Output of a DFT surrogate for materials that may not exist (not simulated directly)

a crystalline Y gate on amorphous ZrO2 was studied in ML-r2SCAN (remark: a learned potential made the glass), where its work per unit area to separate the interface without relaxation equals 5.00 J/m².